Task: estimate the ML-r2SCAN meta-GGA result for tetragonal Ti5TcO12 (space group No. 113).
Answer: estimated bandgap 1.0 eV